Neural-network predictions (not calculations)

hexagonal ZnNb6Ge2 [P-62m] was studied in ML-DFT-r2SCAN, where its ε″ (interband, 1 eV) equals 42.1.